Estimates for ideal, clean interfaces

* hexagonal MoN(11-20) on rhombohedral Ge4As2Te7(0001): ML-r²SCAN+rVV10 (remark: this method failed a lab check: work of separation) ideal work of separation 1.53 J m-2